Machine-learning estimates, not calculations

Calculations on cubic TiC(100) deposited on cubic Ca₃PN(100) with estimated r2SCAN+rVV10 (remark: this method failed a lab check: work of separation) yield a work of separation W_sep of 1.4 J/m².
Calculations on cubic Ni₃Si(100) deposited on cubic Li(110) with estimated r2SCAN+rVV10 yield a work of separation W_sep of 2.5 J/m².
Calculations on orthorhombic TiB(101) deposited on orthorhombic ThSe₂(001) with estimated r2SCAN+rVV10 (remark: this method failed a lab check: work of separation) yield a work of separation W_sep of 2.4 J/m².
Calculations on rhombohedral CdCN₂(112̄0) deposited on tetragonal CuBSe₂(101) with estimated r2SCAN+rVV10 yield a work of separation W_sep of 1.2 J/m².
With estimated r2SCAN+rVV10, we obtain for cubic HfW₂(100) deposited on hexagonal Ti₂InN(0001) a work of separation W_sep of 4.6 J/m².
Calculations on cubic CuAu₃(111) deposited on cubic Ag(100) with estimated r2SCAN+rVV10 yield a work of separation W_sep of 2.3 J/m².
With estimated r2SCAN+rVV10, we obtain for Cr(110) on a KCl(001) substrate (remark: this method failed a lab check: a work of adhesion's change between two substrates) a work of separation W_sep of 0.5 J/m².
Calculations on cubic LiTl(111) deposited on cubic Pt(100) with estimated r2SCAN+rVV10 yield a work of separation W_sep of 3.5 J/m².
Calculations on C2/m NbSb2(10-1) on P6/mmm LaGa2(0001) with estimated r2SCAN+rVV10 yield a work of separation W_sep of 2.2 J/m².
Calculations on F-43m ZnSe(111)A on Fddd RuAl2(001) with estimated r2SCAN+rVV10 yield a work of separation W_sep of 1.1 J/m².
With estimated r2SCAN+rVV10, we obtain for rhombohedral PtTe(0001) deposited on orthorhombic CaSO₄(100) (remark: this method failed a lab check: work of separation) a work of separation W_sep of 0.2 J/m².
Calculations on R-3m KPrO2(10-14) on P-3m1 ZrS2(0001) with estimated r2SCAN+rVV10 yield a work of separation W_sep of 0.7 J/m².
With estimated r2SCAN+rVV10, we obtain for Pd(001) on a baddeleyite-type HfO₂(001) substrate (remark: this method failed a lab check: a work of adhesion's change between two substrates) a work of separation W_sep of 1.5 J/m².
With estimated r2SCAN+rVV10, we obtain for monoclinic LuNbO₄(010) deposited on cubic Sc₄C₃(100) a work of separation W_sep of 1.8 J/m².
Calculations on tetragonal NbP(101) deposited on cubic YPo(100) with estimated r2SCAN+rVV10 yield a work of separation W_sep of 2.4 J/m².
With estimated r2SCAN+rVV10, we obtain for cubic LaPb₃(100) deposited on hexagonal TaSi₂(101̄1) a work of separation W_sep of 1.9 J/m².
With estimated r2SCAN+rVV10, we obtain for tetragonal GdVO₄(100) deposited on monoclinic LuNbO₄(221̄) a work of separation W_sep of 1.3 J/m².
Calculations on orthorhombic Fe₃C(010) deposited on W(110) [Im3̄m] with estimated r2SCAN+rVV10 yield a work of separation W_sep of 5.6 J/m².
Calculations on hexagonal Ti₂GaC(0001) deposited on cubic PbSe(100) with estimated r2SCAN+rVV10 (remark: this method failed a lab check: work of separation) yield a work of separation W_sep of 3.2 J/m².
Calculations on tetragonal Ba₂CaWO₆(110) deposited on trigonal BaZnO₂(011̄2) with estimated r2SCAN+rVV10 yield a work of separation W_sep of 1.4 J/m².
Calculations on hexagonal NbB₂(112̄0) deposited on tetragonal TaO₂(100) with estimated r2SCAN+rVV10 yield a work of separation W_sep of 1.7 J/m².
With estimated r2SCAN+rVV10, we obtain for AgMg(110) on a RuB₂(210) substrate (remark: this method has passed no lab check, and failed one on pairs that react) a work of separation W_sep of 2.6 J/m².
With estimated r2SCAN+rVV10, we obtain for cubic Ti₃AlN(100) deposited on cubic Ge(110) (remark: this method failed a lab check: work of separation) a work of separation W_sep of 2.5 J/m².
With estimated r2SCAN+rVV10, we obtain for Pm-3m ZrIr3(111) on P63/mmc Sm(0001) a work of separation W_sep of 4 J/m².